Neural-network predictions for real and hypothetical materials

Na₂ZnGeS₄ (space group Pc, #7) / ML-r2SCAN / shear modulus of elasticity 13.1 GPa
KInS₂ (space group I4/mcm, #140), V_{K}⁰, K-rich / ML-r2SCAN / formation energy 4.34 eV
Ag (space group Fm-3m), dilute Sc solute / ML-r2SCAN / solution energy referenced to the solute's elemental chemical potential -0.50 eV
BaSrCa₅Bi₂SiO₆ (space group Fmm2, #42) / ML-r2SCAN and HSE06 / electronic dielectric constant 5.65
CsNiCl₃ (space group P6₃/mmc, #194) / ML-r2SCAN+U / hole effective mass m_h* 4.1 mₑ
BiMg2O2(PO4) (space group Cmcm), (010) surface, from the bulk band edges / ML-r2SCAN / ionization energy 6.78 eV
In₆WO₁₂ (space group R3̄, #148), Beᵢ, in the growth that favours it most / ML-r2SCAN with HSE06 band edges (remark: further charges may be stable) / formation energy (E_F = E_g/2) -0.71 eV
Li2Cu7Ir2Pb2 (space group R-3m), (01-18) surface / ML-r2SCAN / surface energy per unit area 1.13 J/m^2
Ba₂Y₂O₅ (space group C2/m, #12), Mg_{Y} / ML-HSE06 (remark: further charges may be stable) / (0/-1) thermodynamic transition level above the valence band edge 0.84 eV
V16CSe15 (space group Fmm2), interstitial Cu / an ML model of the study of a defect (r2SCAN, against HSE06's band edges) (remark: further charges may be stable) / defect formation energy at mid-gap under the most favorable growth conditions 1.42 eV
TaGa53 (space group F-43m) / ML-HSE06 / estimated band gap E_g 0.00 eV
monoclinic TaTe₂(201̄) covered by cubic Xe(110) / ML-r2SCAN+rVV10 (remark: this method failed a lab check) / interfacial work of separation 0.16 J/m^2
GaF₂ (space group C2/c, #15) / ML-HSE06 / estimated band gap E_g 3.63 eV
Ca₄SnC (space group R3̄m, #166) / ML-r2SCAN (remark: without LO-TO splitting) / top zone-centre optical mode 424 1/cm
Sr₄Nb₂O₉ (space group P6₃/m, #176) / ML-r2SCAN (remark: without LO-TO splitting) / top zone-centre optical mode 807 1/cm
Pd₃PtCu₂ (space group Cmmm, #65) / ML-r2SCAN / heat of formation -0.08 eV per atom
Zn₃Ga₂Co₁₅ (space group P2₁/m, #11) / ML-r2SCAN / heat of formation -0.01 eV per atom
GeF₄ (space group I4₁/a, #88), (0 0 1)-oriented surface, from the bulk band edges / ML-HSE06 / ionization energy 12.06 eV
film of Ir₃Rh on a-Al₂O₃, with 2 O/nm² at the interface / ML-r2SCAN (remark: a learned potential made the glass; this method failed a lab check) / WF_eff 5.35 eV
Al-Si-O-N glass (cation ratio Al:Si = 70:30, N/(N+O) = 0.23) / ML-r2SCAN with HSE06's shift (remark: a learned potential made the glass; this method failed a lab check) / estimated optical band gap E_g from the Tauc plot 5.26 eV
Rb5Cr2Te6 (space group Cm) / ML-r2SCAN+rVV10 / estimated band gap E_g 0.00 eV
Cs₆SnPd₂Au₆ (space group P4/mmm, #123) / ML-r2SCAN / estimated band gap E_g 0.00 eV
WNi14Al (space group P4/mmm), (001) surface / ML-r2SCAN / surface energy per unit area 2.44 J/m^2
Mn(SCN)₂ (space group C2/m, #12), (0 0 1)-oriented surface / ML-RPBE / RPBE-calculated sulfur adsorption energy ΔE_S* 1.13 eV